Within ML-DFT (r2SCAN), As17Mo24S10 (No. 8) is found to have a largest atom-resolved magnetic moment of 0.51 μB.

BFO4PRb (No. 9) was studied in ML-DFT (r2SCAN), where its vib. free energy (200 K) equals 84.9 meV/atom.

Cd3O10P2S (No. 4) was studied in ML-r²SCAN+rVV10 shifted to the HSE06 gap, where its direct contribution to the absorption coefficient at 589 nm equals 0.0 per μm.

Within ML-DFT (r2SCAN), AsNiPd (No. 11) is found to have an ε′(633 nm) of -0.8.